Surrogate-model predictions

estimated r2SCAN+rVV10 run on cubic Ir(110)/orthorhombic Cu₃Sn(100) interface finished: work of separation = 3.92 J m-2
estimated r2SCAN+rVV10 run on C49 ZrSi₂(010)/trigonal SrZn₂P₂(10-11) interface (remark: this method failed a lab check: work of separation) finished: work of separation = 1.46 J m-2
estimated r2SCAN+rVV10 run on cubic MgAg(111)/tetragonal Ta₂Se(001) interface finished: work of separation = 0.75 J m-2
estimated r2SCAN+rVV10 run on cubic BaMoO₃(100)/tetragonal MnIr(101) interface finished: work of separation = 2.68 J m-2
estimated r2SCAN+rVV10 run on Fm-3m Al(110) on P63/mmc Hf2S(0001) finished: work of separation = 3.42 J m-2
estimated r2SCAN+rVV10 run on Fm-3m Rh(111) on Cmcm CaSO4(010) (remark: this method failed a lab check: work of separation) finished: work of separation = 0.45 J m-2
estimated r2SCAN+rVV10 run on rhombohedral PdCoO₂(01-12)/CsCl-type TbZn(100) interface finished: work of separation = 3.86 J m-2
estimated r2SCAN+rVV10 run on orthorhombic PtSi(100)/marcasite-type CuSe₂(001) interface finished: work of separation = 1.55 J m-2
estimated r2SCAN+rVV10 run on hexagonal Pt₂Si₃(0001)/cubic ZnSe(111)A interface (remark: this method failed a lab check: work of separation) finished: work of separation = 1.23 J m-2
estimated r2SCAN+rVV10 run on monoclinic Sr₂Ru₃O₁₀(10-1)/cubic Ge(100) interface (remark: this method failed a lab check: work of separation) finished: work of separation = 2.32 J m-2
estimated r2SCAN+rVV10 run on bcc Cr(110)/NaTl-type LiGa(110) interface finished: work of separation = 3 J m-2
estimated r2SCAN+rVV10 run on orthorhombic TiGe₂(010)/cubic FeNi₃(110) interface finished: work of separation = 3.62 J m-2
estimated r2SCAN+rVV10 run on R-3m PdCoO2(01-12) on Fm-3m HfC(100) finished: work of separation = 1.54 J m-2
estimated r2SCAN+rVV10 run on cubic SrHg(110)/tetragonal MnIr(110) interface finished: work of separation = 2.46 J m-2
estimated r2SCAN+rVV10 run on bcc Mo(110)/tetragonal Ga₂Te₅(101) interface (remark: this method failed a lab check: work of separation) finished: work of separation = 2.73 J m-2
estimated r2SCAN+rVV10 run on fcc Au(110)/hexagonal CaIn₂P₂(0001) interface (remark: this method failed a lab check: work of separation) finished: work of separation = 2.27 J m-2
estimated r2SCAN+rVV10 run on rhombohedral LiRhO₂(10-14)/tetragonal CaO₂(001) interface finished: work of separation = 0.82 J m-2
estimated r2SCAN+rVV10 run on Hf(0001) in contact with Ta₂C(01−12) (remark: this method has passed no lab check, and failed one on pairs that react) finished: work of separation = 4.01 J m-2
estimated r2SCAN+rVV10 run on Re(0001) in contact with RuO₂(101) (remark: this method has passed no lab check, and failed one on pairs that react) finished: work of separation = 3.48 J m-2
estimated r2SCAN+rVV10 run on fcc Au(111)/SiO₂(001) [P4₃2₁2] interface (remark: this method failed a lab check: work of separation) finished: work of separation = 1.28 J m-2
estimated r2SCAN+rVV10 run on MoSi2-type TaNi₂(112)/fcc Cu(111) interface finished: work of separation = 3.48 J m-2
estimated r2SCAN+rVV10 run on monoclinic Ca₃V₂O₈(201)/orthorhombic Rb₂P₃(111) interface finished: work of separation = 0.58 J m-2
estimated r2SCAN+rVV10 run on Tl(0001) in contact with Li₃PO₄(110) (remark: this method failed a lab check: a work of adhesion's change between two substrates) finished: work of separation = 0.34 J m-2
estimated r2SCAN+rVV10 run on cubic MgAg(110)/antifluorite Na₂O(110) interface (remark: this method failed a lab check: work of separation) finished: work of separation = 1.22 J m-2
estimated r2SCAN+rVV10 run on I4/mcm Ta2Si(101) on P41212 SiO2(001) (remark: this method failed a lab check: work of separation) finished: work of separation = 2.46 J m-2
estimated r2SCAN+rVV10 run on Pt(111) in contact with WC-terminated W₂C(110) (remark: this method has passed no lab check, and failed one on pairs that react) finished: work of separation = 4.62 J m-2
estimated r2SCAN+rVV10 run on cubic TaC(100)/orthorhombic Bi₂TeO₅(100) interface (remark: this method failed a lab check: work of separation) finished: work of separation = 1.09 J m-2
estimated r2SCAN+rVV10 run on AuCu3-type TmIn₃(110)/MAX-phase Ti₂GaN(0001) interface finished: work of separation = 3.09 J m-2
estimated r2SCAN+rVV10 run on hexagonal Ta₅N₆(10-10)/λ-LaBO₃(101) interface (remark: this method failed a lab check: work of separation) finished: work of separation = 1.97 J m-2
estimated r2SCAN+rVV10 run on tetragonal Pd₄Se(110)/cubic TiRu(100) interface finished: work of separation = 5.22 J m-2
estimated r2SCAN+rVV10 run on Ce(001) on ZrSi2(001) (C49 structure) (remark: this method has passed no lab check, and failed one on pairs that react) finished: work of separation = 2.68 J m-2
estimated r2SCAN+rVV10 run on Pbcn W2C(010) on P63/mmc Lu(0001) finished: work of separation = 4.68 J m-2